Neural-network predictions

crystal	method	remark	formation energy [eV/atom]
a-Sn5As67Te28	ML-r2SCAN+rVV10	a learned potential made the glass	0.1
a-Ge20Si26Te54	ML-r2SCAN+rVV10	a learned potential made the glass	0.1
a-Si17C65H18 (at.%, density 2.070 g/cm³)	ML-r2SCAN+rVV10	a learned potential made the glass	0.4
a-Si0.78Ca0.17Y0.05O1.203N0.401	ML-r2SCAN+rVV10	a learned potential made the glass	-2.6
melt-quenched amorphous zirconium tungsten oxide (W/(Zr+W) = 0.05)	ML-r2SCAN+rVV10	a learned potential made the glass	-3.6
a-(HfO2)0.514(ZrO2)0.343(Al2O3)0.143	ML-r2SCAN+rVV10	a learned potential made the glass	-3.6
amorphous Si66B34 oxynitride with 70% N	ML-r2SCAN+rVV10	a learned potential made the glass	-1.5
a-Ag35Te57Se8	ML-r2SCAN+rVV10	a learned potential made the glass	0.0
a-As51S49	ML-r2SCAN+rVV10	a learned potential made the glass	0.0
a-In21Sb15Te30S34	ML-r2SCAN+rVV10	a learned potential made the glass	-0.3
melt-quenched amorphous hafnium zirconium silicon oxide (Zr/(Hf+Zr+Si) = 0.33, Si/(Hf+Zr+Si) = 0.14)	ML-r2SCAN+rVV10	a learned potential made the glass	-3.6
a-(SiO2)0.856(TiO2)0.113(B2O3)0.031	ML-r2SCAN+rVV10	a learned potential made the glass	-3.0